Values estimated by a neural network for possibly hypothetical materials.

| Compound | Space group | Functional | Rigidity modulus [GPa] |
|---|---|---|---|
| trigonal Ni5CdNb4La | P3112, trigonal | ML-r²SCAN | 51 |
| trigonal Mo3AlO6 | P321, trigonal | ML-r²SCAN | 80 |
| Ba4Cu3Ag | Pmm2 | ML-r²SCAN | 9.4 |
| Pd15Cs12Al2As2 | C2/m | ML-r²SCAN | 8.4 |